{"compound": "Hf4AlAsN2", "space_group": "#187", "method": "ML-r2SCAN", "visible light transmittance of a 10 nm film [%]": 23.4}
{"compound": "ScTi2Rh4Ge4", "space_group": "#71", "method": "ML-r2SCAN", "cohesive energy (E_coh) [eV/atom]": 5.42}
{"compound": "ZrIrAl5", "space_group": "#123", "method": "ML-r2SCAN", "Poisson's ratio": 0.243}
{"compound": "Hf7SnO16", "space_group": "P1", "method": "ML-r2SCAN", "phonon free energy at 200 K [meV per atom]": 57.9}
{"compound": "Ca(O3)2", "space_group": "#174", "method": "ML-r2SCAN", "polaronic binding energy of a conduction electron [meV]": 163}
{"compound": "Ag(001) bonded to ZrO2-terminated BaZrO3(001) (cubic perovskite type)", "method": "ML-r²SCAN+rVV10", "remark": "this method failed a lab check", "adhesion energy W_ad (capped at twice the metal's surface energy) [J/m2]": 0.88}
{"compound": "ScCaPdC", "space_group": "F-43m", "method": "ML-r2SCAN", "cohesive energy E_c including the spin-orbit interaction [eV/atom]": 4.86}
{"compound": "Mn7CoLa4Sb4", "space_group": "#12", "method": "ML-r2SCAN", "magnetization M [μ_B/atom]": 0.001}